{"formula": "In0.6875Al0.3125As/GaAs on InP(001)", "xc": "ML-HSE06 with spin–orbit coupling", "remark": "this method failed a lab check", "VBM of In0.6875Al0.3125As relative to GaAs [eV]": -0.28}